TbY14Mg8V7Sn (I4mm) / ML-DFT-r2SCAN / enthalpy of formation: -0.03 eV per atom
K3Mn2F7 (I4/mmm) / ML-r2SCAN+U / enthalpy of formation: -3.03 eV per atom
MgTi36InSn16N18 (No. 99) / ML-DFT-r2SCAN / enthalpy of formation: -1.13 eV per atom
Pd2SnSb (No. 59) / ML-DFT-r2SCAN / enthalpy of formation: -0.47 eV per atom
BaAu3Sn4 (No. 123) / ML-r2SCAN+rVV10 / enthalpy of formation: -0.44 eV per atom
Mg13Bi5O12N6 (C2/m) / ML-DFT-r2SCAN / enthalpy of formation: -1.75 eV per atom
Tl3PuBr7 (No. 8) / ML-DFT-r2SCAN / enthalpy of formation: -1.24 eV per atom
Lu3C2 (No. 166) / ML-DFT-r2SCAN / enthalpy of formation: -0.51 eV per atom
Hf5AlPb2 (No. 140) / ML-DFT-r2SCAN / enthalpy of formation: -0.27 eV per atom
Ni4CuO8 (No. 217) / ML-DFT-HSE06 / enthalpy of formation: -0.78 eV per atom
ZrMoAl (No. 74) / ML-DFT-r2SCAN / enthalpy of formation: -0.34 eV per atom
HfMn (No. 14) / ML-DFT-r2SCAN / enthalpy of formation: -0.05 eV per atom
LaSc5Rh6 (No. 65) / ML-DFT-r2SCAN / enthalpy of formation: -0.95 eV per atom
CaGa2AlON3 (No. 186) / ML-DFT-r2SCAN / enthalpy of formation: -1.45 eV per atom
ScTiRuIr (No. 99) / ML-DFT-r2SCAN / enthalpy of formation: -0.94 eV per atom
Ti13Pd3 (No. 38) / ML-DFT-r2SCAN / enthalpy of formation: -0.20 eV per atom
Sr(HSeO4)2·H2O (No. 14) / ML-r2SCAN+rVV10 / enthalpy of formation: -1.27 eV per atom
Pr3Lu3Ni12P4 (No. 11) / ML-DFT-r2SCAN / enthalpy of formation: -0.78 eV per atom
Mg3Fe9SiPt3Rh4 (No. 166) / ML-DFT-r2SCAN / enthalpy of formation: -0.31 eV per atom
Fe2Pt9Bi (No. 123) / ML-DFT-r2SCAN / enthalpy of formation: -0.19 eV per atom
Co2BPSe6 (No. 14) / ML-r2SCAN+rVV10 / enthalpy of formation: -0.20 eV per atom
VZnIr2 (No. 119) / ML-DFT-r2SCAN / enthalpy of formation: -0.45 eV per atom
LaSbS4 (I41/a) / ML-DFT-HSE06 / enthalpy of formation: -1.06 eV per atom
K8GaGe3 (No. 221) / ML-DFT-PBEsol / enthalpy of formation: -0.08 eV per atom
Zn2Ni3SbO8 (No. 212) / ML-DFT-r2SCAN / enthalpy of formation: -1.45 eV per atom
Ba3Sr2Ca10Ge15O45 (P-1) / ML-DFT-r2SCAN / enthalpy of formation: -2.52 eV per atom
Tl2Pt3S4 (No. 69) / ML-DFT-r2SCAN / enthalpy of formation: -0.50 eV per atom
MgMoIr (No. 62) / ML-DFT-r2SCAN / enthalpy of formation: -0.24 eV per atom
Ca3ScGaSiS8 (No. 11) / ML-DFT-r2SCAN / enthalpy of formation: -1.74 eV per atom
Mn15PuSc16O48 (No. 146) / ML-DFT-r2SCAN / enthalpy of formation: -3.01 eV per atom
TiTaBi (No. 129) / ML-DFT-r2SCAN / enthalpy of formation: -0.10 eV per atom
Mg2IrZn (Fm-3m) / ML-r2SCAN+rVV10 / enthalpy of formation: -0.27 eV per atom